Within ML-r²SCAN, largely disordered Sr3Al on a-Al2O3 (remark: a learned potential made the glass) is found to have a W_sep (unrelaxed) of 2.91 J m-2.
Within ML-r²SCAN, crystalline Mo3Ta on amorphous ZrO2 with 7 O/nm² between them (remark: a learned potential made the glass) is found to have a W_sep (unrelaxed) of 2.82 J m-2.
Within ML-r²SCAN, AuIr on a-ZrO2 (remark: a learned potential made the glass) is found to have a W_sep (unrelaxed) of 0.76 J m-2.
Within ML-r²SCAN, crystalline HfN on a-HfO2 (remark: a learned potential made the glass) is found to have a W_sep (unrelaxed) of 2.78 J m-2.